Estimates, from a fitted model

For each compound: ML-estimated Debye temperature [kelvins]; ML-estimated bulk modulus K [GPa]
Cr2Ge3Ir 363 151
O2PY 395 87
Hg2NaIBr2 111 17.3
NdGa6Pb6 170 51
K2OSb2Ti2 194 40.2
Al0.9292Ge0.0808Co0.495Ni0.495 525 169
Dy4CeMg 161 38.3
Rb3Si60 523 84
Fe4CaP12 685 148
LuAlAu 238 112
Sr2KAs2 219 33.3
Rh3Rb2S2 196 39.1
Tm3Sc5O12 543 175
tetragonal CrBi0.19Pb1.81 [I4/mcm, No. 140] 147 54
TiMn11Y 409 110
Ni3CdB 366 172
Co2Mn3B3HO10 512 121
cubic MgGe3As [Pm-3m, No. 221] 294 60
Ag2S0.93Se0.07 146 59
EuIrSn 199 104
tetragonal Re0.58Mo0.42 [P4_2/mnm, No. 136] 378 324
Zn20ScZr2 371 97
W6Os6C 371 387
BaP 223 37.3